Surrogate-model predictions

Im-3m Ta(110) on Cmc21 Cs2Se3(110)
functional: ML-r2SCAN+rVV10
remark: this method failed a lab check: work of separation
work of separation: 1.31 J m-2

orthorhombic TiSi (001)/body-centered cubic Li (111) stack
functional: ML-r2SCAN+rVV10
work of separation: 1.88 J m-2

Pm-3m SrHg(111) on Fd-3m YPt2(111)
functional: ML-r2SCAN+rVV10
work of separation: 2.48 J m-2

trigonal MgAl<sub>2</sub>C<sub>2</sub> (10-11)/tetragonal CuAlS<sub>2</sub> (101) stack
functional: ML-r2SCAN+rVV10
work of separation: 0.97 J m-2

tetragonal Ti<sub>2</sub>N (110)/cubic YPd<sub>3</sub> (100) stack
functional: ML-r2SCAN+rVV10
work of separation: 4.74 J m-2

Pnma LaScO3(001) on F-43m BAs(110)
functional: ML-r2SCAN+rVV10
work of separation: 1.56 J m-2

P42/mnm MoO2(100) on Fd-3m Ti2C(110)
functional: ML-r2SCAN+rVV10
work of separation: 3.76 J m-2

orthorhombic VB (010)/body-centered cubic Na (111) stack
functional: ML-r2SCAN+rVV10
work of separation: 1.1 J m-2

antifluorite Na<sub>2</sub>O (111)/rhombohedral Ba<sub>3</sub>As<sub>2</sub>O<sub>8</sub> (0001) stack
functional: ML-r2SCAN+rVV10
work of separation: 0.66 J m-2

K (110) on VC (001) (rock salt structure)
functional: ML-r2SCAN+rVV10
remark: this method has passed no lab check, and failed one on pairs that react
work of separation: 0.84 J m-2

TiSi<sub>2</sub> (010) [Cmcm]/cubic LaRh<sub>2</sub> (110) stack
functional: ML-r2SCAN+rVV10
work of separation: 4.09 J m-2

Be (0001) on LiNbO<sub>3</sub> (11−20) (lithium niobate structure)
functional: ML-r2SCAN+rVV10
remark: this method failed a lab check: a work of adhesion's change between two substrates
work of separation: 1.36 J m-2

K(110) on C-ended WC(0001) (tungsten carbide structure)
functional: ML-r2SCAN+rVV10
remark: this method has passed no lab check, and failed one on pairs that react
work of separation: 1.64 J m-2

orthorhombic ZrGe<sub>2</sub> (010)/tetragonal Ta<sub>2</sub>Si (211) stack
functional: ML-r2SCAN+rVV10
work of separation: 3.39 J m-2

fcc Cu (100)/orthorhombic ZrPtGe (100) stack
functional: ML-r2SCAN+rVV10
work of separation: 3.36 J m-2

Fe (110) on HfO<sub>2</sub> (100) (polar orthorhombic hafnia structure)
functional: ML-r2SCAN+rVV10
remark: this method failed a lab check: a work of adhesion's change between two substrates
work of separation: 1.76 J m-2